Learned estimates of DFT results for possibly hypothetical materials (not first-principles results):

Calculations on Ba(110) on PbF2(111) (fluorite structure) with ML-r2SCAN+rVV10 (remark: this method failed a lab check) yield a work of separation W_sep of 1.43 J/m^2.